Estimates for ideal, clean interfaces

## Co2FeAl (110)/Cr5B3 (001) interface
surrogate r2SCAN+rVV10 results
interface separation energy: 5.26 J/m²

## NbAu2 (10-10)/MgO2H2 (0001) interface
surrogate r2SCAN+rVV10 results
remark: this method failed a lab check: work of separation
interface separation energy: 0.95 J/m²

## Rh (111)/BeS (110) interface
surrogate r2SCAN+rVV10 results
remark: this method failed a lab check: work of separation
interface separation energy: 1.61 J/m²

## fcc Co (100)/CoSi2 (111) interface
surrogate r2SCAN+rVV10 results
interface separation energy: 3.93 J/m²

## V3Ge (100)/CeO2 (111) interface
surrogate r2SCAN+rVV10 results
remark: this method failed a lab check: work of separation
interface separation energy: 2.44 J/m²

## Pm-3m HoMg(100) on Fm-3m ThSe(100)
surrogate r2SCAN+rVV10 results
interface separation energy: 1.42 J/m²

## PdSi (101)/Cu2MgSiSe4 (010) interface
surrogate r2SCAN+rVV10 results
remark: this method failed a lab check: work of separation
interface separation energy: 1.01 J/m²

## Hf3Te2 (001)/Cu (110) interface
surrogate r2SCAN+rVV10 results
interface separation energy: 1.08 J/m²

## VN (001)–TiN (001) interface
surrogate r2SCAN+rVV10 results
remark: this method has passed no lab check, and failed one on pairs that react
work of interfacial separation per unit area: 1.34 J/m²

## Ti (10-10)/TaAs (103) interface
surrogate r2SCAN+rVV10 results
interface separation energy: 3.66 J/m²

## ZnTe (111)B/InP (111)B interface
surrogate r2SCAN+rVV10 results
interface separation energy: 0.84 J/m²

## Ni2In3 (0001)/PtSb (10-10) interface
surrogate r2SCAN+rVV10 results
interface separation energy: 1.58 J/m²